Source of all values: a machine-learned model estimating the named method's output, not calculations or measurements. Some random noise has been added.

Next is a complex of a bromine-on-silicon substitution and nitrogen in an interstitial position in zinc-blende SiGe (F-43m, modeled as an ordered alloy), where ML-HSE06 puts the E_bind (neutral pair from neutral constituents, > 0 is attractive) at 1.3 eV.
Note that the ML-HSE06 complex binding energy for neutral pair from neutral constituents (positive means attraction) for the (Bi_{Si}–Fe_{i}) defect complex in silicon-I is 0.3 eV.
The predicted binding energy Eb (neutral pair from neutral constituents, positive = bound) for Re on Ge's site next to interstitial Fe in zinc-blende SiGe (F-43m, an ordered alloy), using ML-HSE06, is 1.8 eV.
ML-HSE06 pairing energy for neutral pair from neutral constituents (energy released on pairing) for Ga on Si's site next to Sn on Si's site in zinc-blende SiGe (F-43m, an ordered alloy): 0.4 eV.
In this work, the binding energy of the complex for neutral defects (energy released on pairing) for a Zn interstitial defect paired with Ge-site Cd in zinc-blende SiGe (F4̄3m, No. 216, atomically ordered alloy) at the ML-HSE06 level is 2.05 eV.
